Estimated by a model fitted to DFT

Task: estimate the ML-predicted HSE06 hybrid DFT result for the (Zn_Si + I_Si) complex in Si.
Answer: binding energy (positive means attraction) for (I_Si–Zn_Si)⁰ formed from I_Si²⁺ + Zn_Si²⁻ 2.61 eV

Task: estimate the ML-predicted HSE06 hybrid DFT result for the (P_Ge + N_Ge) complex in Ge.
Answer: binding energy (positive means attraction) for E_F = E_v + E_g/2 1.1 eV

Task: estimate the estimated HSE06 hybrid DFT result for Cu on B's site next to a vacancy of B in BN (F-43m).
Answer: binding energy (positive means attraction) for (Cu_B–V_B)³⁻ formed from Cu_B¹⁻ + V_B²⁻ 0.28 eV

Task: estimate the ML-predicted HSE06 hybrid DFT result for the (Re_Hf + Nb_Hf) complex in monoclinic HfO₂ (P2₁/c).
Answer: binding energy (positive means attraction) for (Nb_Hf–Re_Hf)²⁺ formed from Nb_Hf¹⁺ + Re_Hf¹⁺ -0.13 eV

Task: estimate the ML-HSE06 hybrid DFT result for interstitial K next to interstitial Zn in wurtzite ZnO (P63mc).
Answer: binding energy (positive means attraction) for (Kᵢ–Znᵢ)³⁺ formed from Kᵢ¹⁺ + Znᵢ²⁺ -0.8 eV

Q: What does ML-predicted HSE06 hybrid DFT give for the (Sr_Ga + Mn_In) complex in InGaZnO₄ (P2/m) (compositionally ordered alloy)?
A: The binding energy (positive means attraction) for (Mn_In–Sr_Ga)¹⁺ formed from Mn_In¹⁺ + Sr_Ga⁰ is 0.58 eV.

Task: estimate the ML-estimated HSE06 hybrid DFT result for the complex formed by a vanadium interstitial defect and Ti at the Ga position in β-Ga₂O₃ (C2/m).
Answer: binding energy (positive means attraction) for (Ti_Ga–vanadiumᵢ)⁰ formed from Ti_Ga⁰ + vanadiumᵢ⁰ 0.27 eV

Q: What does surrogate HSE06 hybrid DFT give for the (Lu_Al + Ge_Al) complex in corundum (Al₂O₃)?
A: The binding energy (positive means attraction) for neutral pair from neutral constituents is 0.12 eV.

Task: estimate the surrogate HSE06 hybrid DFT result for the (Fᵢ + B_Zr) complex in ordered Hf₀.₅Zr₀.₅O₂ (Pc) (compositionally ordered alloy).
Answer: binding energy (positive means attraction) for neutral pair from neutral constituents 1.55 eV

Q: What does ML-estimated HSE06 hybrid DFT give for Hf on Ge's site next to Ni on Ge's site in alpha-quartz GeO2 (P3121)?
A: The binding energy (positive means attraction) for neutral pair from neutral constituents is 0.3 eV.

Q: What does estimated HSE06 hybrid DFT give for the (Zn_Zr + As_Zr) complex in monoclinic ZrO₂ (P2₁/c)?
A: The binding energy (positive means attraction) for (As_Zr–Zn_Zr)¹⁺ formed from As_Zr¹⁺ + Zn_Zr⁰ is 0.64 eV.

Task: estimate the ML-HSE06 hybrid DFT result for Na on Al's site next to interstitial H in zinc-blende AlAs (F-43m).
Answer: binding energy (positive means attraction) for (Na_Al–Hᵢ)¹⁻ formed from Na_Al²⁻ + Hᵢ¹⁺ 1.45 eV

Task: estimate the ML-estimated HSE06 hybrid DFT result for the (Hᵢ + W_Hf) complex in HfSiO₄ (I4₁/amd).
Answer: binding energy (positive means attraction) for (W_Hf–Hᵢ)⁰ formed from W_Hf¹⁻ + Hᵢ¹⁺ 1.59 eV

Q: What does estimated HSE06 hybrid DFT give for the complex formed by a vanadium interstitial defect and As at the La position in hexagonal La₂O₃?
A: The binding energy (positive means attraction) for (As_La–vanadiumᵢ)²⁻ formed from As_La²⁻ + vanadiumᵢ⁰ is 2.16 eV.

Q: What does surrogate HSE06 hybrid DFT give for the (Cᵢ + Sn_Si) complex in alpha-quartz SiO₂ (P3₂21)?
A: The binding energy (positive means attraction) for (Sn_Si–Cᵢ)²⁻ formed from Sn_Si⁰ + Cᵢ²⁻ is 1.69 eV.

Task: estimate the estimated HSE06 hybrid DFT result for the (Hf_In + Be_In) complex in InP.
Answer: binding energy (positive means attraction) for neutral pair from neutral constituents 1.64 eV

Q: What does ML-estimated HSE06 hybrid DFT give for the (Mnᵢ + Ca_Al) complex in AlN?
A: The binding energy (positive means attraction) for (Ca_Al–Mnᵢ)¹⁻ formed from Ca_Al¹⁻ + Mnᵢ⁰ is 0.37 eV.

Task: estimate the surrogate HSE06 hybrid DFT result for the (O_S + C_Mo) complex in molybdenite (MoS₂) (P6₃/mmc).
Answer: binding energy (positive means attraction) for p-type limit, E_F = E_v 0.3 eV

Task: estimate the estimated HSE06 hybrid DFT result for the (Hᵢ + Se_N) complex in GaN.
Answer: binding energy (positive means attraction) for E_F = E_v + E_g/2 -0.51 eV

Q: What does ML-predicted HSE06 hybrid DFT give for B on Ga's site next to interstitial Cl in zinc-blende GaAs (F-43m)?
A: The binding energy (positive means attraction) for n-type limit, E_F = E_c is 0.35 eV.

Task: estimate the estimated HSE06 hybrid DFT result for the (Naᵢ + W_Si) complex in 4H-SiC.
Answer: binding energy (positive means attraction) for E_F = E_v + E_g/2 0.07 eV

Task: estimate the surrogate HSE06 hybrid DFT result for P on C's site next to interstitial Fe in C (Fd-3m).
Answer: binding energy (positive means attraction) for (P_C–Feᵢ)¹⁺ formed from P_C¹⁺ + Feᵢ⁰ 0.28 eV

Q: What does ML-predicted HSE06 hybrid DFT give for the (Sn_Cd + Sn_Cd) complex in CdTe?
A: The binding energy (positive means attraction) for (Sn_Cd–Sn_Cd)²⁺ formed from Sn_Cd⁰ + Sn_Cd²⁺ is 0.29 eV.

Q: What does ML-predicted HSE06 hybrid DFT give for the (Mg_Si + F_O) complex in sinoite (Si₂N₂O)?
A: The binding energy (positive means attraction) for (F_O–Mg_Si)¹⁻ formed from F_O¹⁺ + Mg_Si²⁻ is 3 eV.